# Values estimated by a neural network for known or invented materials

ML-r2SCAN run on hexagonal SnAlZn4Ge2 [No. 187] finished: ρ0λ product = 13 ×10⁻¹⁶ Ω m²
ML-r2SCAN run on Nb6PtP4 [Cmcm] finished: ρ0λ product = 25 ×10⁻¹⁶ Ω m²
ML-r2SCAN run on La4InAg5Sn2Au7 [P-1] finished: ρ0λ product = 23 ×10⁻¹⁶ Ω m²
ML-r²SCAN+rVV10 run on monoclinic NiFeAs6 [No. 12] finished: ρ0λ product = 478 ×10⁻¹⁶ Ω m²
ML-r2SCAN run on SrRh2Al4 [P42/mnm] finished: ρ0λ product = 15 ×10⁻¹⁶ Ω m²
ML-r2SCAN run on tetragonal Y2TeSe [No. 141] finished: ρ0λ product = 18 ×10⁻¹⁶ Ω m²
ML-r2SCAN run on rhombohedral Os2NiFe3Ga3Mn6 [No. 160] finished: ρ0λ product = 23 ×10⁻¹⁶ Ω m²
ML-r2SCAN run on tetragonal Ag2Cu14LaSr3 [No. 115] finished: ρ0λ product = 18 ×10⁻¹⁶ Ω m²
ML-r2SCAN run on tetragonal CdCrTi2B [No. 123] finished: ρ0λ product = 24 ×10⁻¹⁶ Ω m²
ML-r2SCAN run on Al8Ni2Ru3Rh3 [P-1] finished: ρ0λ product = 19 ×10⁻¹⁶ Ω m²
ML-r2SCAN run on MgNiRhSb2 [P4/nmm] finished: ρ0λ product = 17 ×10⁻¹⁶ Ω m²
ML-r2SCAN run on rhombohedral Ca6Y2Ba [No. 160] finished: ρ0λ product = 60 ×10⁻¹⁶ Ω m²
ML-r²SCAN+rVV10 run on NaPtIr2Te6 [P-31m] finished: ρ0λ product = 31 ×10⁻¹⁶ Ω m²
ML-r2SCAN run on tetragonal AuTa12Pd3 [No. 123] finished: ρ0λ product = 13 ×10⁻¹⁶ Ω m²
ML-r2SCAN run on In2SiGePd6 [Pmmm] finished: ρ0λ product = 18 ×10⁻¹⁶ Ω m²
ML-r2SCAN run on monoclinic Al3Sn3Nb2Ti4 [No. 15] finished: ρ0λ product = 25 ×10⁻¹⁶ Ω m²
ML-r2SCAN run on tetragonal ZnHf5 [No. 123] finished: ρ0λ product = 11 ×10⁻¹⁶ Ω m²
ML-r2SCAN run on monoclinic Hf2Fe4P8PdS [No. 8] finished: ρ0λ product = 39 ×10⁻¹⁶ Ω m²
ML-r2SCAN run on rhombohedral Zr8NSe4S3 [No. 166] finished: ρ0λ product = 24 ×10⁻¹⁶ Ω m²
ML-r2SCAN run on Ge2RuSi2 [C2/m] finished: ρ0λ product = 28 ×10⁻¹⁶ Ω m²
ML-r²SCAN+rVV10 run on monoclinic Sc4NTe5 [No. 12] finished: ρ0λ product = 47 ×10⁻¹⁶ Ω m²
ML-r2SCAN run on orthorhombic PdPt4La [No. 51] finished: ρ0λ product = 14 ×10⁻¹⁶ Ω m²
ML-r2SCAN run on NpMg6 [Pm-3m] finished: ρ0λ product = 25 ×10⁻¹⁶ Ω m²
ML-r2SCAN run on monoclinic Ni8FeZr4Ge6B2 [No. 12] finished: ρ0λ product = 34 ×10⁻¹⁶ Ω m²